Estimates from a network trained on simulations for possibly hypothetical materials (not calculations).

Formula & Symmetry & Method & Conduction-band effective mass along c [m_e] \\
\hline
CsYTe2 & P63/mmc & ML-r2SCAN+rVV10 & 0.58 \\